Rough figures, taken from calculations and perturbed at random.

The short answer is that the approximate r²SCAN migration energy for two-dimensional diffusion in the (0 0 1) plane for migration of the B interstitial in hexagonal La2O3 (q = +3) (remark: The lowest form's or the saddle's largest moves, in the smaller cell and then in HSE06, add up to over 0.8 Å, so HSE06's value is less sure) is about 1.37 eV.
The table lists the approximate r²SCAN+rVV10 with HSE06 band edges barrier height for holes going from In2Se3-oct to BiOCl for BiOCl on In2Se3-oct (remark: this method failed a lab check: barrier for holes) as about 1.63 eV.
For the Hf–vacancy pair moving on the Al sublattice in corundum Al2O3 (q = -2), approximate HSE06 gives the highest transition-state energy among solute hops as about 2.57 eV.
Question: For a substitutional F impurity at the O site next to a substitutional W impurity at the Hf site in ordered Hf0.5Zr0.5O2 (Pc, an ordered alloy), what is the (2+/3+) level relative to the valence band maximum in approximate PBE0? Answer: about 3.34 eV.
Within approximate HSE06, the migration energy barrier along the [0 1 0] direction for Co migration by the interstitial mechanism in YF3 (Pnma, orthorhombic, charge +3) (remark: At the highest saddle the closed shell isn't the lowest electronic state; If the spin changes on the way, to 4 unpaired electrons, the barrier in r2SCAN could be as low as 2.11 eV; If the spin changes on the way, to 4 unpaired electrons, the barrier in HSE06 could be as low as 1.87 eV; If the spin changes on the way, to 2 unpaired electrons, the barrier in r2SCAN in the smaller cell could be as low as 2.62 eV) comes to 3.23 eV.
We consider Sb2Te2Se on PtSe2 (remark: this method failed a lab check: barrier for holes), for which the approximate r²SCAN+rVV10 with HSE06 band edges barrier height for holes going from PtSe2 to Sb2Te2Se is -0.6 eV.
The 3D migration barrier obtained with approximate r²SCAN for Si migration by the interstitial mechanism in ZnSe (F-43m, zinc-blende, charge 0) is 0.57 eV.
With approximate r²SCAN+rVV10 with HSE06 band edges, the barrier height for electrons going from Cu3TaTe4 to HgCdTe2 for HgCdTe2(100) [P-4m2] [zincblende (110)] on top of Cu3TaTe4(110) [P-43m] is about -0.53 eV.
With the approximate r²SCAN functional, the migration energy for two-dimensional diffusion in the (0 0 1) plane for migration of the Ga interstitial in wurtzite AlN (q = +3) works out to about 1.0 eV.
Going by approximate HSE06, the metastable (2+/3+) level's depth below the conduction band minimum for S on O's site next to interstitial O in monoclinic HfO2 (P21/c) (remark: S_O–O_i(+2) has rearranged away from the named sites) should be 4.88 eV.
Property: E_bind for neutral pair from neutral constituents (positive = bound); system: a substitutional Be impurity at the Al site next to a substitutional Si impurity at the Al site in cubic AlAs; approximate HSE06 value: 2.7 eV.
The approximate HSE06 data give the change in ΔEv and ΔEc (Si0.5Ge0.5 − Si) for O as an interstitial at the interface of Si0.5Ge0.5 on Si(110) (1.19×10¹⁴ per cm²) (remark: the alloy is an ordered stand-in) as 0.01 eV.
The E_bind for (O_Se–v_Se)[0] formed from O_Se[0] + v_Se[0] (positive = bound) for a substitutional O impurity at the Se site next to a missing Se atom in 2H-WSe2, according to approximate r²SCAN, is 0.12 eV.
For the In–vacancy pair moving on the Ti sublattice in hcp Ti, the approximate r²SCAN highest transition-state energy among solute hops is 0.6 eV.
The approximate r²SCAN Arrhenius activation energy for diffusion for Ta migration by the vacancy mechanism in Ag (Fm-3m, fcc, on Ag's site, paired with a vacancy of Ag) (remark: The lowest form has the vacancy as far from the guest as the definition allows, so they may repel, and be kept together only by the definition) is 1.97 eV.
The table lists the approximate r²SCAN+rVV10 work per unit area to separate the interface into two free surfaces for a film of KNdTe2(10-11) [R-3m] on CdSe(10-10) [P63mc] as about 0.69 J m⁻².
